# Output of a DFT surrogate (not calculations)

Task: estimate the ML-HSE06 result for a missing W atom in WN$_2$ (tungsten dinitride) (No. 194) (remark: further charges may be stable).
Answer: acceptor ionization energy (0/-1) 0.73 eV

Q: What does ML-r2SCAN with HSE06's shift give for 91.3SiO$_2$·4.3Al$_2$O$_3$·4.3La$_2$O$_3$ glass (remark: a learned potential made the glass; this method failed a lab check)?
A: The estimated optical gap E$_{opt}$ from Tauc extrapolation is 6.73 eV.